Predictions of a model fitted to DFT for possibly hypothetical materials (not first-principles results):

When P vacancy in BeAl2SiP4 [I-4] is calculated with ML-DD-RSH-CAM (remark: further charges may be stable), the ε(0/-) − Ev is 1.81 eV.